Surrogate-model predictions

I4/mmm Mn₂Au(001)/P4/mmm CuAu(001) was studied in ML-predicted r2SCAN+rVV10, where its work of separation equals 3.05 J/m². P4/n SrBr₂(110)/R3̄m KDyS₂(0001) was studied in ML-predicted r2SCAN+rVV10, where its work of separation equals 0.53 J/m². Within ML-predicted r2SCAN+rVV10, P63/mmc NiAs(10-11) on R-3m MgCN2(01-12) (remark: this method failed a lab check: work of separation) is found to have a work of separation of 0.75 J/m². I4/mmm Sr₂TiO₄(001)/Fm3̄m RbF(100) was studied in ML-predicted r2SCAN+rVV10, where its work of separation equals 0.96 J/m². Within ML-predicted r2SCAN+rVV10, I4/m Ti₄O₅(101)/Cmcm Hf₃AlN(001) is found to have a work of separation of 3.09 J/m². Im3̄m Mo(110)/I4̄3m Pd₁₆S₇(110) was studied in ML-predicted r2SCAN+rVV10, where its work of separation equals 4.01 J/m². Within ML-predicted r2SCAN+rVV10, P6₃/mcm Hf₅Ge₃(101̄0)/Fd3̄m ZrMo₂(110) is found to have a work of separation of 5.63 J/m². Within ML-predicted r2SCAN+rVV10, P6₃/mmc Ho(101̄0)/Cmcm HfSi₂(001) is found to have a work of separation of 3.1 J/m².